crystal  space group  case  method  remark  result
Ta19Hf3C18N6  Pmmm  -  ML-hybrid DFT (HSE06)  -  predicted bandgap energy 0.00 eV
C2/c Ba2ZnO3(001) on top of F-43m GaAs(110)  -  -  ML-r²SCAN+rVV10 with HSE06 band edges  -  valence band step from GaAs to Ba2ZnO3 -2.33 eV
crystalline Zr3AlC4 gate electrode on amorphous HfSiO4  -  -  ML-DFT (r2SCAN)  a learned potential made the glass  unrelaxed W_sep 2.29 J m⁻²
Mo  Im-3m  dilute Sr solute  ML-DFT (r2SCAN)  -  ΔH_sol (elemental solute reference) 4.84 eV